Estimates for ideal, clean interfaces

YB12(110) (Fm-3m) on a BaSb2O6(10-11) (P-31m) substrate by surrogate r2SCAN+rVV10 (remark: this method failed a lab check: work of separation) => ideal work of separation (W_sep) 2.53 J/m^2
BaAg2(112) (Imma) on a TmIn3(110) (Pm-3m) substrate by surrogate r2SCAN+rVV10 => ideal work of separation (W_sep) 1.62 J/m^2
P63/mmc C(0001) on R-3m Bi(0001) by surrogate r2SCAN+rVV10 => ideal work of separation (W_sep) 0.34 J/m^2
PdSb2(100) (Pa-3) on a Ta2Se(001) (P4/nmm) substrate by surrogate r2SCAN+rVV10 => ideal work of separation (W_sep) 0.48 J/m^2